| Compound | Space group | System | Method | Result |
|---|---|---|---|---|
| Hf2Be2W | Cmmm | (010) surface | ML-r2SCAN | OH adsorption energy (r2SCAN) -2.4 eV |
| La2Ir2Ge2C | C2/m | (110) surface | an ML model of the study of adsorption in HSE06+D4 (starting from r²SCAN's structures) | HSE06+D4 adsorption energy of sulfur -2.5 eV |